Surrogate-model predictions

Q: What does ML-predicted r²SCAN+rVV10 give for cubic ZrRu(100) on cubic TaC(100)?
A: The work of separation is 5.22 J/m².

Task: estimate the ML-predicted r²SCAN+rVV10 result for Pm-3m PrCd(111) on I4/mcm Mo5Ge3(101).
Answer: work of separation 3.03 J/m²

Q: What does ML-predicted r²SCAN+rVV10 give for tetragonal VNi<sub>3</sub>(112) on monoclinic BiVO<sub>4</sub>(11-1) (remark: this method failed a lab check: work of separation)?
A: The work of separation is 1.65 J/m².

Task: estimate the ML-predicted r²SCAN+rVV10 result for rhombohedral GeTe(11-20) on hexagonal CrSi<sub>2</sub>(10-10).
Answer: work of separation 1.94 J/m²

Q: What does ML-predicted r²SCAN+rVV10 give for hexagonal WN(10-10) on cubic HfRu(110)?
A: The work of separation is 3.07 J/m².

Q: What does ML-predicted r²SCAN+rVV10 give for tetragonal Ti<sub>4</sub>O<sub>5</sub>(001) on cubic Fe<sub>3</sub>Al(100)?
A: The work of separation is 3.95 J/m².

Task: estimate the ML-predicted r²SCAN+rVV10 result for R-3m Bi(01-12) on Fm-3m Rh2P(110).
Answer: work of separation 1.94 J/m²

Task: estimate the ML-predicted r²SCAN+rVV10 result for TiO<sub>2</sub>(112) (I4<sub>1</sub>/amd) on tetragonal CuBSe<sub>2</sub>(101).
Answer: work of separation 0.49 J/m²

Q: What does ML-predicted r²SCAN+rVV10 give for cubic Fe(110) on tetragonal CuInS<sub>2</sub>(110) (remark: this method failed a lab check: work of separation)?
A: The work of separation is 1.87 J/m².

Task: estimate the ML-predicted r²SCAN+rVV10 result for I4/mcm Mo5Si3(110) on C2/m TaSb2(10-1).
Answer: work of separation 2.1 J/m²

Q: What does ML-predicted r²SCAN+rVV10 give for tetragonal WB(112) on tetragonal Ca<sub>4</sub>P<sub>2</sub>O(001) (remark: this method failed a lab check: work of separation)?
A: The work of separation is 1.7 J/m².

Q: What does ML-predicted r²SCAN+rVV10 give for cubic Nb<sub>3</sub>Te(111) on rhombohedral CdCl<sub>2</sub>(0001) (remark: this method failed a lab check: work of separation)?
A: The work of separation is 0.66 J/m².

Q: What does ML-predicted r²SCAN+rVV10 give for hexagonal YSF(10-10) on tetragonal LaOBr(001)?
A: The work of separation is 0.27 J/m².

Task: estimate the ML-predicted r²SCAN+rVV10 result for tetragonal AlInAs<sub>2</sub>(112) [zincblende (110)] on tetragonal Cu<sub>2</sub>ZnSiTe<sub>4</sub>(110).
Answer: work of separation 0.77 J/m²

Q: What does ML-predicted r²SCAN+rVV10 give for P63/mmc Re(0001) on Pmn21 Cu2MgSiS4(010) (remark: this method failed a lab check: work of separation)?
A: The work of separation is 1.69 J/m².

Task: estimate the ML-predicted r²SCAN+rVV10 result for tetragonal Ag<sub>2</sub>BaGeS<sub>4</sub>(001) on cubic BaTe(100).
Answer: work of separation 0.59 J/m²

Q: What does ML-predicted r²SCAN+rVV10 give for monoclinic Nb<sub>2</sub>Se<sub>3</sub>(10-1) on cubic MgAl<sub>2</sub>O<sub>4</sub>(110) (remark: this method failed a lab check: work of separation)?
A: The work of separation is 0.62 J/m².

Task: estimate the ML-predicted r²SCAN+rVV10 result for Os(0001) on VC(001) (rock salt structure) (remark: this method has passed no lab check, and failed one on pairs that react).
Answer: work of separation 4.04 J/m²

Q: What does ML-predicted r²SCAN+rVV10 give for cubic Mg<sub>2</sub>GeO<sub>4</sub>(110) on cubic Cu<sub>3</sub>TaTe<sub>4</sub>(110)?
A: The work of separation is 1.02 J/m².

Task: estimate the ML-predicted r²SCAN+rVV10 result for monoclinic Ta<sub>6</sub>S(001) on cubic NaI(110) (remark: this method failed a lab check: work of separation).
Answer: work of separation 0.68 J/m²

Task: estimate the ML-predicted r²SCAN+rVV10 result for cubic Cu<sub>3</sub>Au(111) on cubic Pt(111).
Answer: work of separation 3.51 J/m²

Task: estimate the ML-predicted r²SCAN+rVV10 result for cubic SrO(100) on tetragonal Pb<sub>2</sub>ZrTiO<sub>6</sub>(110) [perovskite (100)].
Answer: work of separation 1.14 J/m²

Task: estimate the ML-predicted r²SCAN+rVV10 result for orthorhombic YGe<sub>3</sub>(021) on hexagonal Ti(0001).
Answer: work of separation 3.35 J/m²

Task: estimate the ML-predicted r²SCAN+rVV10 result for rhombohedral NaTlO<sub>2</sub>(10-14) on cubic RbCl(100).
Answer: work of separation 0.34 J/m²

Q: What does ML-predicted r²SCAN+rVV10 give for hexagonal Sc<sub>5</sub>Ge<sub>3</sub>(0001) on cubic Rh(100)?
A: The work of separation is 4.24 J/m².

Task: estimate the ML-predicted r²SCAN+rVV10 result for orthorhombic Sr<sub>2</sub>In<sub>2</sub>O<sub>5</sub>(100) on tetragonal CaHBr(001).
Answer: work of separation 0.41 J/m²

Task: estimate the ML-predicted r²SCAN+rVV10 result for I-42m Ag2BaGeS4(001) on Fd-3m Lu2Ti2O7(100).
Answer: work of separation 1.18 J/m²

Q: What does ML-predicted r²SCAN+rVV10 give for tetragonal NbIr(101) on cubic Xe(111) (remark: this method failed a lab check: work of separation)?
A: The work of separation is 0.28 J/m².

Q: What does ML-predicted r²SCAN+rVV10 give for P63/mmc Be(0001) on I41md TaP(101)?
A: The work of separation is 2.8 J/m².

Task: estimate the ML-predicted r²SCAN+rVV10 result for cubic LaPt<sub>2</sub>(100) on hexagonal Ru(10-10).
Answer: work of separation 3.7 J/m²

Q: What does ML-predicted r²SCAN+rVV10 give for Fm-3m Rh(111) on Pm-3n V3Si(100)?
A: The work of separation is 5.72 J/m².

Q: What does ML-predicted r²SCAN+rVV10 give for Pn-3m SiC2N4(111) on Fm-3m Na2Se(111)?
A: The work of separation is 0.94 J/m².